Values estimated by a neural network for known or invented materials

[ML-r2SCAN] intermetallic WCrAg₆ (space group No. 123): optical dielectric constant (imaginary part, 633 nm) = 19.1
[ML-r2SCAN] Ba21Sc16ZnIn (space group P-1): optical dielectric constant (imaginary part, 633 nm) = 12.4
[ML-r2SCAN] barium cobalt iron nitride Ba₄CoFeN₄ (space group No. 123): optical dielectric constant (imaginary part, 633 nm) = 3.8
[ML-r2SCAN] intermetallic Nb₂ZnPd₂Au₂ (space group No. 107): optical dielectric constant (imaginary part, 633 nm) = 18.6